Estimates for ideal, clean interfaces

hexagonal Sc$_{5}$Ge$_{3}$(10-10)/fluorite-type RaF$_{2}$(111) interface by ML-r2SCAN+rVV10 (remark: this method failed a lab check: work of separation) => work of separation 1.3 J/m²
R32 Ni3Se2(01-12) on P21/c As2S3(010) by ML-r2SCAN+rVV10 (remark: this method failed a lab check: work of separation) => work of separation 0.4 J/m²
δ-UO$_{3}$(110)/cubic MgAl$_{2}$O$_{4}$(100) interface by ML-r2SCAN+rVV10 => work of separation 2.1 J/m²
hexagonal NaO(10-10)/rhombohedral KPrO$_{2}$(10-14) interface by ML-r2SCAN+rVV10 => work of separation 0.9 J/m²